Estimated by a model fitted to DFT

formula  theory  remark  work per unit area to separate the interface into two free surfaces [J m⁻²]
Cmcm YGe(010) on Ibam Ti6Ge5(011)  estimated r2SCAN+rVV10  -  2.27
Im-3m W(110) on Pnma CsPbBr3(010)  estimated r2SCAN+rVV10  this method failed a lab check: work of separation  1.26
film of orthorhombic Pd7Se4(010) on hexagonal ThIr5(10-10)  estimated r2SCAN+rVV10  -  3.14
film of tetragonal Cs2HgO2(001) on cubic PtAs2(100)  estimated r2SCAN+rVV10  -  0.38